Compound, Case, Method, Remark, (+/0) level relative to the valence band maximum [eV]
thoreaulite (SnTa2O6), point defect W(Ta), ML-DD-RSH-CAM, further charges may be stable, 1.83